Compound & Symmetry & System & Theory & Remark & Result \\
\hline
Al0.75In0.25P/AlSb0.1875As0.8125 heterojunction, pseudomorphic on GaAs(110) & - & - & ML-HSE06 with spin–orbit coupling & this method failed a lab check & hole barrier from the first layer into the second -0.71 eV \\
orthorhombic Ta2Bi2CaO9 & - & Ca-on-Bi antisite, growth conditions most conducive to defect formation & ML-r2SCAN with HSE06 band edges & further charges may be stable & formation energy with Fermi level in mid gap 0.31 eV \\
TaPd3/InP (100) contact & - & - & ML-DFT (r2SCAN) & - & interface energy 0.40 J/m² \\
V2NbGa2 & P4/mbm & (201) surface & an ML model of the study of adsorption in HSE06+D4 (starting from r2SCAN's structures) & - & adsorption energy of O by HSE06+D4 -2.61 eV \\
orthorhombic cerium palladium antimonide (Ce2Pd9Sb3) & Cmcm & - & ML-DFT (r2SCAN) & - & plasma frequency 2.34 eV \\
1L-HfS2 contacted by Ir (110) & - & - & ML-r2SCAN+rVV10 with HSE06 band edges & this method failed a lab check & electron barrier 0.60 eV \\
YGa2/Si (110) contact, with interfacial As & - & - & ML-r2SCAN with HSE06 band edges & this method failed a lab check & electron barrier 0.33 eV \\
amorphous Ga oxynitride with 71% N & - & - & ML-r2SCAN+rVV10 & a learned potential made the glass & formation energy -0.98 eV/atom \\
FeB-type ThSi & - & - & ML-DFT (r2SCAN) & - & phonon-limited resistivity at 300 K 60 μΩ cm \\
Zn0.5625Mg0.4375Se0.9375Te0.0625/AlAs heterojunction, pseudomorphic on InP(001) & - & - & ML-HSE06 with spin–orbit coupling & this method failed a lab check & hole barrier from the first layer into the second -0.77 eV \\
AgHgCdInSe4 & I-4 & - & ML-r2SCAN+rVV10 & without LO-TO splitting & top optical phonon 208 cm-1 \\
orthorhombic hafnium titanium oxide (Hf2TiO5) & Cmcm & - & ML-r2SCAN+U & - & estimated band gap 1.06 eV \\